Machine-learning estimates, not calculations

crystal & method & remark & work of separation [J/m²] \\
\hline
Fd-3m ZrW$_{2}$(110)/I-42d copper indium sulfide (110) junction & ML-r2SCAN+rVV10 & this method failed a lab check: work of separation & 3.28 \\